ML-DFT (r2SCAN) gives Ca4Pd3Al16 (space group P4/mmm) a transverse sound speed of 3.89 km/s.
ML-DFT (r2SCAN) predicts that Ca2Mg3Au2Al (space group Cm) has a transverse sound speed of 2.12 km/s.
ML-DFT (r2SCAN) predicts that Zr2Ga9Co10W3 (space group Pmn2_1) has a transverse sound speed of 2.99 km/s.
ML-DFT (r2SCAN) predicts that DyTi3NbAlCu8 (space group P1) has a transverse sound speed of 2.61 km/s.
ML-DFT (r2SCAN) gives Er2CuSnGe (space group P6_3/mmc) a transverse sound speed of 2.36 km/s.
ML-DFT (r2SCAN) gives Rb2SrCr2O8 (space group R-3m) a transverse sound speed of 2.14 km/s.
ML-DFT (r2SCAN) predicts that BaAg2Ir (space group Imm2) has a transverse sound speed of 1.50 km/s.
ML-DFT (r2SCAN) predicts that TaNiSn (space group Pnma) has a transverse sound speed of 2.05 km/s.